Rough figures, taken from calculations and perturbed at random.

The predicted metastable (0/−) CTL below the CBM for Al on Zr's site next to Al on Zr's site in monoclinic ZrO2 (P21/c), using approximate DFT-HSE06, is about 2.43 eV.
For a system consisting of the vacancy-magnesium pair (v_Sc–Mg_Sc) in cubic scandium sesquioxide (remark: Mg_Sc–v_Sc(-4) may not be converged), the approximate DFT-HSE06 metastable (3−/4−) CTL below the CBM is about 3.84 eV.
Q: What is the approximate DFT-HSE06 metastable (0/−) CTL below the CBM for the hydrogen-magnesium pair (H_i–Mg_Hf) in hafnium(IV) oxide (Pca2_1, No. 29)? A: 5.08 eV.
For the oxygen-hydrogen pair (O_i–H_i) in α-aluminum(III) oxide (remark: the host may rearrange around H_i–O_i(-3)), the metastable (2−/3−) CTL below the CBM at the approximate DFT-HSE06 level of theory is about 2.48 eV.
